BaSrZnSeO6 in F-43m, #216
functional: ML-r²SCAN+rVV10
K_0: 147 GPa

Co2CrO2(AlO3) in Pbam, #55
functional: ML-r²SCAN+U
valence-band hole effective mass: 5.3 m0